# ML estimates for possibly hypothetical materials (not simulated directly)

At the ML-HSE06 level, rhombohedral Cu<sub>3</sub>Cs<sub>3</sub>As<sub>2</sub> (space group R-3m, #166) shows a predicted E<sub>g</sub> of 1.98 eV.
At the ML-HSE06 level, tetragonal BiLiSe<sub>2</sub> (space group P4<sub>1</sub>2<sub>1</sub>2, #92) shows a predicted E<sub>g</sub> of 1.25 eV.
According to ML-HSE06, triclinic GaCCl<sub>6</sub>F (space group P-1, #2) has a predicted E<sub>g</sub> of 5.49 eV.
According to ML-HSE06, cubic GaInLi<sub>6</sub>N<sub>4</sub> (space group Ia-3, #206) has a predicted E<sub>g</sub> of 2.80 eV.
At the ML-HSE06 level, Y7TiIr16O48 (space group P31m) shows a predicted E<sub>g</sub> of 0.20 eV.
At the ML-HSE06 level, monoclinic GdRb<sub>3</sub>Br<sub>6</sub> (space group C2, #5) shows a predicted E<sub>g</sub> of 5.41 eV.
According to ML-HSE06, monoclinic Sn<sub>3</sub>LaSe<sub>6</sub> (space group P2<sub>1</sub>/m, #11) has a predicted E<sub>g</sub> of 0.00 eV.
At the ML-HSE06 level, monoclinic SnBa<sub>3</sub>As (space group P2<sub>1</sub>/m, #11) shows a predicted E<sub>g</sub> of 0.00 eV.
According to ML-HSE06, orthorhombic ZnCaSrS<sub>3</sub> (space group Pnma, #62) has a predicted E<sub>g</sub> of 3.46 eV.
According to ML-HSE06, trigonal Bi<sub>2</sub>Sr<sub>2</sub>Ba (space group P-3m1, #164) has a predicted E<sub>g</sub> of 1.46 eV.
According to ML-HSE06, K8AlO6 (space group Pnna) has a predicted E<sub>g</sub> of 0.23 eV.
At the ML-HSE06 level, Rb6Mg2ScCu3Ni6O24 (space group Cm) shows a predicted E<sub>g</sub> of 1.89 eV.
At the ML-DD-r²SCANH with spin-orbit coupling level, AlSi2BiWO10 (space group P31c) shows a predicted E<sub>g</sub> of 5.11 eV.
At the ML-HSE06 level, orthorhombic RbPbCl<sub>3</sub> (rubidium lead trichloride) (space group Pnma, #62) shows a predicted E<sub>g</sub> of 3.87 eV.
According to ML-HSE06, rhombohedral La<sub>8</sub>GeSe<sub>4</sub>S<sub>3</sub> (space group R-3m, #166) has a predicted E<sub>g</sub> of 0.00 eV.
At the ML-HSE06 level, Na2SbBr5 (space group C2) shows a predicted E<sub>g</sub> of 2.90 eV.
According to ML-DD-r²SCANH with spin-orbit coupling, monoclinic CdDyO<sub>2</sub>Br (space group P2<sub>1</sub>/m, #11) (remark: 4f levels left out) has a predicted E<sub>g</sub> of 5.10 eV.
At the ML-HSE06 level, orthorhombic Nd<sub>2</sub>SiTe (space group Cmcm, #63) (remark: 4f levels left out) shows a predicted E<sub>g</sub> of 0.00 eV.
At the ML-HSE06 level, Th3Ta7Si7C10 (space group P-4m2) shows a predicted E<sub>g</sub> of 0.00 eV.
At the ML-HSE06 level, rhombohedral YLi<sub>3</sub>Se<sub>3</sub> (space group R-3, #148) shows a predicted E<sub>g</sub> of 3.45 eV.
At the ML-HSE06 level, rhombohedral Co<sub>7</sub>Nb<sub>7</sub>Er<sub>3</sub>O<sub>23</sub>F<sub>12</sub> (space group R-3m, #166) (remark: 4f levels left out) shows a predicted E<sub>g</sub> of 3.10 eV.
At the ML-HSE06 level, orthorhombic Ba<sub>2</sub>SiS<sub>4</sub> (barium orthothiosilicate) (space group Pnma, #62) shows a predicted E<sub>g</sub> of 3.92 eV.
At the ML-HSE06 level, BaSiSe2S (space group Pnma) shows a predicted E<sub>g</sub> of 3.03 eV.
According to ML-HSE06, K4PaNp3O8 (space group R-3m) has a predicted E<sub>g</sub> of 0.00 eV.
According to an ML model of an optimally tuned hybrid with spin-orbit coupling, orthorhombic InKS<sub>2</sub> (space group P2<sub>1</sub>2<sub>1</sub>2<sub>1</sub>, #19) has a predicted E<sub>g</sub> of 3.92 eV.
At the ML-HSE06 level, monoclinic OsHgO<sub>4</sub> (space group C2/m, #12) shows a predicted E<sub>g</sub> of 1.35 eV.
At the ML-HSE06 level, rhombohedral Si<sub>3</sub>O<sub>6</sub>I (space group R-3m, #166) shows a predicted E<sub>g</sub> of 2.52 eV.
At the ML-HSE06 level, triclinic C<sub>14</sub>H<sub>12</sub>Te<sub>2</sub>N<sub>2</sub>O<sub>3</sub> (space group P-1, #2) shows a predicted E<sub>g</sub> of 2.36 eV.
At the ML-HSE06 level, tetragonal PtNi<sub>2</sub>O<sub>4</sub> (space group P4<sub>2</sub>/mbc, #135) shows a predicted E<sub>g</sub> of 2.89 eV.
According to ML-HSE06, triclinic RuRbH<sub>2</sub>Br<sub>8</sub> (space group P-1, #2) has a predicted E<sub>g</sub> of 1.20 eV.
At the ML-HSE06 level, C8H6F2O (space group P21/c) shows a predicted E<sub>g</sub> of 4.27 eV.
According to ML-HSE06, tetragonal InAu<sub>3</sub>Pd<sub>4</sub> (space group I4/mmm, #139) has a predicted E<sub>g</sub> of 0.00 eV.